Rough figures, taken from calculations and perturbed at random

With approximate HSE06 hybrid DFT, we obtain for the hafnium-magnesium pair (HfAl–MgAl) in theta-alumina a charge-state transition level (0/+1) referenced to the VBM of 0.12 eV. Calculations on Ti on Hf's site next to Zr on Hf's site in HfO2 [Pca21] with approximate HSE06 hybrid DFT yield a charge-state transition level (0/+1) referenced to the VBM of 1.03 eV.